Task: estimate the ML-r²SCAN on a learned potential's paths result for V_Sr migration in PdSr (space group Pm-3m, No. 221) (path: the easiest).
Answer: migration barrier 0.56 eV

Task: estimate the ML-r²SCAN+rVV10 result for Al2CrCu2In2O11 (space group P-1, No. 2).
Answer: mean electron effective mass 5.7 electron masses

Task: estimate the ML-r²SCAN0 result for Al2O4Sn (space group Fd-3m, No. 227).
Answer: static dielectric constant 13.1

Task: estimate the ML-r²SCAN with hybrid band edges result for the amorphous BO0.33N0.78–GaN interface (remark: a learned potential made the glass; this method failed a lab check).
Answer: electron barrier 3.47 eV

Q: What does an ML model of a dielectric-dependent hybrid + SOC give for a LaScO3/LaxBi1−xScO3 (x = 0.5) heterostructure grown on PbZr0.5Hf0.5O3(001) (remark: this method failed a lab check)?
A: The hole barrier from the first layer into the second is -0.64 eV.

Task: estimate the ML-r²SCAN+rVV10 result for the Re (0001)/scheelite-type LiYF4 (101) interface (remark: this method failed a lab check).
Answer: work of separation 0.54 J/m²

Q: What does ML-HSEsol give for Hg3Mg8SnTe12 (space group Cm, No. 8)?
A: The predicted band gap is 1.06 eV.

Q: What does ML-r²SCAN and PBEsol+U give for O3RaSn (space group R-3m, No. 166)?
A: The static dielectric constant is 16.9.

Q: What does ML-DFT-HSE06 give for a-Si10Sb9Te57Se24 (remark: a learned potential made the glass)?
A: The predicted gap without tail states is 1.47 eV.

Task: estimate the ML-DFT-HSE06 result for O6Y3Zr (space group R-3, No. 148).
Answer: predicted band gap 0.73 eV

Q: What does ML-r²SCAN+rVV10 with HSE06 band edges give for Al(111) on PbF2(111) (fluorite structure)?
A: The electron barrier is 1.66 eV.

Task: estimate the ML-DFT-r2SCAN result for SrRh2P2 (space group I4/mmm) (remark: without LO-TO splitting).
Answer: highest zone-center phonon frequency 365 cm⁻¹